Surrogate-model predictions for materials that may not exist (not calculations).

We ran ML-DFT (r2SCAN) on Na2Ca3O4 (100) (space group Immm) and found that its valence band maximum below the vacuum level is 3.61 eV.

When BaSrCeThN4 (20-1) (space group P2/m) is calculated with ML-DFT (r2SCAN), the valence band maximum below the vacuum level is 2.30 eV.

When MgNd3GeN5 (101) (space group C222_1) is calculated with ML-DFT (r2SCAN) (remark: 4f levels left out), the valence band maximum below the vacuum level is 3.77 eV.

We ran ML-DFT (r2SCAN) on La2NiGaSe5 (100) (space group Cmc2_1) and found that its valence band maximum below the vacuum level is 4.75 eV.

We ran ML-r2SCAN+rVV10 on SrF2 (111) (space group Fm-3m) and found that its valence band maximum below the vacuum level is 8.19 eV.

When NaYAs2O7 (20-1) (space group C2) is calculated with ML-DFT (r2SCAN), the valence band maximum below the vacuum level is 7.11 eV.

We ran ML-r2SCAN+rVV10 on Cs2Co3S4 (211) (space group Ibam) and found that its valence band maximum below the vacuum level is 3.95 eV.

We ran ML-r2SCAN+U+rVV10 on LiZnO2 (111) (space group P2_1/c) and found that its valence band maximum below the vacuum level is 5.10 eV.

When Mg11I2O18 (0001) (space group P-3) is calculated with ML-DFT (r2SCAN), the valence band maximum below the vacuum level is 6.98 eV.

When CaZn2As2 (10-11) (space group P-3m1) is calculated with ML-DFT (r2SCAN), the valence band maximum below the vacuum level is 3.98 eV.

When GaAs (100) (space group Pa-3) is calculated with ML-r2SCAN+rVV10, the valence band maximum below the vacuum level is 4.96 eV.

We ran ML-r2SCAN+rVV10 on HfSnS3 (001) (space group Pnma) and found that its valence band maximum below the vacuum level is 5.69 eV.

We ran ML-r2SCAN+rVV10 on Ag2GeS3 (100) (space group Cmc2_1) and found that its valence band maximum below the vacuum level is 5.91 eV.

We ran ML-r2SCAN+rVV10 on Na2Si4O9 (100) (space group P2_1/c) and found that its valence band maximum below the vacuum level is 6.02 eV.

When Ag2CaGeO4 (100) (space group Fmm2) is calculated with ML-DFT (r2SCAN), the valence band maximum below the vacuum level is 5.70 eV.

When MgPtSe2 (001) (space group P4_2/mmc) is calculated with ML-DFT (r2SCAN), the valence band maximum below the vacuum level is 5.38 eV.